ML estimates for known or invented materials (not calculations)

Formula; Symmetry; Functional; Predicted band gap [eV]
Cs₂TlZrOF₅; I4mm; ML-GW (G0W0 from r2SCAN); 6.63
Cs₂WSiN₄; F-43m; ML-HSE; 3.08